Surrogate-model predictions

Within ML-estimated HSE06, the C-on-N substitution next to the Cu-on-Ga substitution in hexagonal GaN (remark: shallow levels aren't counted) is found to have a +3/+2 level, VBM-referenced of 0.85 eV.
I on O's site next to interstitial H in α-quartz SiO2 was studied in ML-predicted HSE06, where its energy released by the reaction I_O(+1) + H_i(+1) → I_O–H_i(+2) equals -0.67 eV.
Br substituting for Si immediately neighbouring one C atom in an interstitial position in silicon was studied in ML-predicted HSE06, where its complex binding energy, Br_Si(0) + C_i(0) → Br_Si–C_i(0) equals 2.1 eV.
Within ML-HSE06, the Ga_As-Te_As pair in zinc-blende AlAs is found to have a binding energy (positive if they attract) (Ga_As(-2) + Te_As(+1) → Ga_As–Te_As(-1)) of 0.7 eV.
Ga on the Zr site adjacent to the vanadium interstitial in baddeleyite (ZrO₂) was studied in surrogate DFT-HSE06 (remark: shallow levels aren't counted), where its transition level above valence band (-1/-2) equals 4.79 eV.
Na on Ga's site next to Sn on Ga's site in β-Ga2O3 was studied in ML-estimated HSE06, where its association energy for Na_Ga(+1) + Sn_Ga(+1) → Na_Ga–Sn_Ga(+2) equals -0.04 eV.
A manganese atom at an interstitial site beside a Ta_Sc substitution in bixbyite Sc2O3 was studied in ML-estimated HSE06, where its binding energy for E_F pinned at mid-gap equals -0.18 eV.
The vanadium interstitial neighboring a Si-on-O substitution in rhombohedral perovskite LaAlO3 was studied in ML-DFT-HSE06 (remark: shallow levels aren't counted), where its transition level ε(5+/3+) measured down from the CBM equals 3.47 eV.
Ba substituting for Al paired with a Sn atom occupying an Al site in θ-Al2O3 [C2/m] was studied in ML-estimated HSE06 (remark: shallow levels aren't counted), where its +1/0 level relative to the VBM equals 1.21 eV.
Within ML-predicted HSE06, the Li_i defect paired with Fe at an interstitial site at nearest-neighbour distance in zinc-blende GaAs [F-43m] is found to have a binding energy at E_F = the conduction band's bottom of 0.14 eV.
The first-neighbour pair formed by one Fe atom in an interstitial position and As at a site normally held by N in h-BN was studied in ML-predicted HSE06, where its binding energy (positive if they attract) (Fermi level at mid-gap) equals 0.69 eV.
Within ML-predicted HSE06, the As_Si-Na_Zr complex in zircon (ZrSiO4) is found to have a pair binding energy for a Fermi level at the valence band's top of -0.09 eV.
Within ML-HSE06, a nearest-neighbor pair of a nickel interstitial and an oxygen vacancy in wurtzite ZnO [P63mc] (remark: shallow levels aren't counted) is found to have a transition level above valence band (+1/0) of 2.31 eV.
Si on O's site next to interstitial H in monoclinic HfO2 was studied in estimated HSE06 (remark: shallow levels aren't counted), where its energy of the +7/+5 transition above the valence band top equals 1.56 eV.
Palladium migration by the interstitial mechanism in WS2 [P63/mmc] (bulk 2H, charge 0) was studied in surrogate r2SCAN, where its energy barrier for diffusion (excluding formation) equals 0.85 eV.
Within ML-predicted HSE06, boron in place of one magnesium atom paired with barium replacing a magnesium atom in rock-salt MgO is found to have a binding energy (positive if they attract) (B_Mg(+1) + Ba_Mg(0) → B_Mg–Ba_Mg(+1)) of 0.83 eV.